Estimates, from a fitted model

compound | ML-estimated bulk modulus [GPa]
BaNi₂Ge₂C: 97
Mo3N14P2Sr: 56
Al2CrSn2I2O13: 76
tetragonal SrTaIn₅ (space group P4/mmm): 60
Tl₃Fe₂Se₄: 27.4
SmF2: 79
Zr₂TlAl: 98
AgInCr₄O₈: 186
Mn3Cr2HgSe3S4: 58
RbSn₃AlO₈: 120
tetragonal Ba₄TaPO (space group I4mm): 36.4
B2N3: 35.1
Li₃Fe₂V₃O₁₂: 92
Sn₂O: 44.2
Y₂Cl₃F₉: 18.8
Al0.91In0.09Se (space group P-6m2): 30.6
Tb₀.₀₈₈₅Nb₀.₇₉₆₅B₂: 265
Co(ClO₃)₂: 23.1
Cr₄Mo₂O₇(OH)₂: 189
LaVTe4: 41.8
Mn₃P₇: 140
Ta₀.₂₂W₀.₇₈B: 345
hexagonal Tm₀.₉Pd₆Pb₀.₇Sn₅.₃ (space group P6/mmm): 109
GaSi: 73